Surrogate-model predictions

Task: estimate the surrogate r2SCAN+rVV10 result for tetragonal Ta₂Se(001) on top of monoclinic Ta₂Se₃(101̄).
Answer: work of separation 0.5 J/m²

Task: estimate the surrogate r2SCAN+rVV10 result for scheelite-type SrZnF₄(001) on top of tetragonal SrWO₄(001).
Answer: work of separation 1.4 J/m²

Q: What does surrogate r2SCAN+rVV10 give for Pnma Sr3GeO(010) on R-3m NaRhO2(10-14)?
A: The work of separation is 1.1 J/m².

Task: estimate the surrogate r2SCAN+rVV10 result for Pnnm NiSb2(010) on Cmcm ScGe2(010).
Answer: work of separation 1.8 J/m²

Q: What does surrogate r2SCAN+rVV10 give for CsCl-type YbIn(111) on top of half-Heusler YPtSb(110) (remark: this method failed a lab check: work of separation)?
A: The work of separation is 1.9 J/m².

Q: What does surrogate r2SCAN+rVV10 give for tetragonal PrOBr(001) on top of tetragonal AcOBr(001)?
A: The work of separation is 0.6 J/m².

Q: What does surrogate r2SCAN+rVV10 give for trigonal Sc₂C(011̄1) on top of cubic SiC₂N₄(110) (remark: this method failed a lab check: work of separation)?
A: The work of separation is 1.2 J/m².

Q: What does surrogate r2SCAN+rVV10 give for hexagonal Ru(101̄0) on top of rhombohedral Bi(011̄2)?
A: The work of separation is 2.8 J/m².